Estimates for ideal, clean interfaces

V3S (110) deposited on GaAs (110) by ML-estimated r2SCAN+rVV10 (remark: this method failed a lab check: work of separation) → work of separation 1.66 J/m²
Y2Si2O7 (110) deposited on trigonal Pr2O3 (0001) by ML-estimated r2SCAN+rVV10 → work of separation 1.68 J/m²
AuZn (110) deposited on V2B3 (010) by ML-estimated r2SCAN+rVV10 → work of separation 3.27 J/m²
Fe2B (101) deposited on V3Sb (100) by ML-estimated r2SCAN+rVV10 → work of separation 4.01 J/m²
PtSe2 (0001) deposited on Nb21S8 (100) by ML-estimated r2SCAN+rVV10 → work of separation 1.74 J/m²
BaAg2 (112) deposited on TaMoN (001) by ML-estimated r2SCAN+rVV10 → work of separation 1.19 J/m²
P-6m2 WC(10-10) on Pm-3m LaSn3(110) by ML-estimated r2SCAN+rVV10 → work of separation 2.31 J/m²
V3B2 (110) deposited on Ti2GaN (0001) by ML-estimated r2SCAN+rVV10 → work of separation 5.76 J/m²
CaAg (001) deposited on TiRe (100) by ML-estimated r2SCAN+rVV10 → work of separation 2.74 J/m²
SrTl (110) deposited on K2MgH4 (001) by ML-estimated r2SCAN+rVV10 (remark: this method failed a lab check: work of separation) → work of separation 0.37 J/m²
Co2AlSi2 (0001) deposited on Cu3Au (111) by ML-estimated r2SCAN+rVV10 → work of separation 2.81 J/m²
TiSi2 (010) [Fddd] deposited on Cd (10-10) by ML-estimated r2SCAN+rVV10 → work of separation 1.61 J/m²